ML-HSE06 gives Ti$_5$AgLi$_{12}$Si$_6$O$_{29}$ in P4mm, #99 an enthalpy of formation of -2.65 eV/atom.

ML-r2SCAN gives Ni$_8$Nb$_5$GeP$_5$ in P4/mbm, #127 an enthalpy of formation of -0.72 eV/atom.